Every entry in this file is a machine-learned estimate of what the listed functional would return, not a calculated or measured result. Some random noise has been added.

The value we adopt for the estimated r2SCAN work of separation of AgMg(110)/TiSi-ended Ti5Si3(10-11) (Mn5Si3 structure) with P at 8.2 atoms per nm² between film and substrate (remark: not checked against measurements) is 1.1 J/m2.
The estimated HSE06 total binding energy (neutral cluster relative to all its separate neutral parts, positive if bound) for a cluster of one Be and two Ge substituted next to a vacancy in Si is 2.83 eV.
Note that the estimated r2SCAN+rVV10 relaxed separation work for a film of Au(111) on Ti-ended TiB2(0001) (aluminium diboride structure) with a sheet density of 5.4e14 F atoms per cm² at the interface (remark: this method has passed no lab check, and failed one on pairs that react) is about 1.9 J/m2.
Turning to Y substituting for Ge and the Te-on-O substitution on neighbouring sites in quartz-type GeO2 (remark: all defects neutral), the estimated HSE06 binding energy amounts to 1.72 eV.
The estimated HSE06 number for the trap binding energy (last interstitial only, all species neutral, positive if trapped) of a single Au interstitial bound to a single Al2V defect in Ge is 4.6 eV.
The short answer is that the estimated r2SCAN+rVV10 relaxed adhesion energy (work per area to split the interface, minimized over which surface keeps the impurity) for CuPd(110) deposited over B at 9.7 atoms per nm² on delafossite-type PtCoO2(01-12) (remark: this method has passed no lab check, and failed one on pairs that react) is about 3.11 J/m².
When P on the Ge sublattice placed at the ZrRh3-on-Ge(110) interface (remark: an idealized interface) is treated with estimated r2SCAN, the energy of segregation (dopant at the optimal interface site minus dopant in the semiconductor) is -1.6 eV.
